Predictions of a model fitted to DFT for real and hypothetical materials

We ran ML-r2SCAN+rVV10 with HSE06 band edges on the ZrSiTe/MoSSe monolayer (Se side down) junction (remark: this method failed a lab check) and found that its n-type SBH is 1.3 eV.
We ran ML-r2SCAN+rVV10 with HSE06 band edges on Te (10-10) (P3121) deposited on InP (110) (F-43m) and found that its valence band offset (Te relative to InP) is 0.8 eV.
When NpOs2Br3Cl6 (Cmcm) is calculated with ML-r2SCAN+rVV10, the hole effective mass is 5 m_e.
When Ba3P2O8 (0001) (R-3m) on top of SrV2O6 (101) (Pnma), lattice match 2 is calculated with ML-r2SCAN+rVV10 (remark: this method failed a lab check), the interface separation energy is 0.6 J/m².
We ran ML-DFT-r2SCAN on a HfSi contact to O-terminated diamond (001) and found that its interface energy is -3.9 J/m².
When amorphous Ge28Pb4S68 is calculated with ML-r2SCAN+rVV10 (remark: a learned potential made the glass), the Young's modulus is 14 GPa.
When amorphous Te81Ba19 oxide is calculated with ML-r2SCAN+rVV10 (remark: a learned potential made the glass), the per-atom formation energy is -1.5 eV/atom.
We ran ML-r2SCAN+rVV10 with HSE06 band edges on the Mg (0001)/PtS2 monolayer junction (remark: this method failed a lab check) and found that its n-type SBH is 1.2 eV.